Surrogate-model predictions

4H-SiC [P63mc], Be on Si's site next to interstitial Cu by estimated HSE06 -> binding energy (positive if they attract) (Be_Si(-1) + Cu_i(+1) → Be_Si–Cu_i(0)) 1.7 eV
α-quartz SiO2 [P3221], Ge on Si's site next to Se on O's site by ML-estimated HSE06 -> binding energy (positive if they attract) (Ge_Si(0) + Se_O(+2) → Ge_Si–Se_O(+2)) 0.73 eV
GaN, lithium dopant on a gallium site complexed with a zirconium dopant on a gallium site by ML-HSE06 -> binding energy (positive if they attract) (Li_Ga(-1) + Zr_Ga(+1) → Li_Ga–Zr_Ga(0)) 0.74 eV
alpha-Al2O3 [R-3c], interstitial Be next to interstitial C by ML-estimated HSE06 (remark: shallow levels aren't counted) -> transition level above valence band (0/-2) 7.2 eV
monoclinic HfO₂ [P2₁/c], boron dopant on a hafnium site complexed with interstitial hydrogen by ML-HSE06 (remark: shallow levels aren't counted) -> transition level above valence band (-2/-3) 5.67 eV
AlAs, interstitial lanthanum diffusion, charge state +1 by ML-predicted r²SCAN -> migration barrier 1.6 eV
AlN, calcium dopant on an aluminum site complexed with the nitrogen self-interstitial by estimated HSE06 -> binding energy (positive if they attract) (Ca_Al(-1) + N_i(-1) → Ca_Al–N_i(-2)) -0.19 eV
ZnSe, diffusion of zinc-site niobium via zinc vacancies, charge state -2 by surrogate r²SCAN -> migration barrier 1.61 eV